Estimated by a model fitted to DFT

* cuprite cuprous oxide, diffusion of interstitial Ar, q=0: ML-r2SCAN meta-GGA migration barrier 0.33 eV
* 2H-MoS2 [P63/mmc], P on S's site next to interstitial O: ML-estimated HSE06 hybrid DFT binding energy (positive if they attract) (P_S(-1) + O_i(0) → P_S–O_i(-1)) 0.25 eV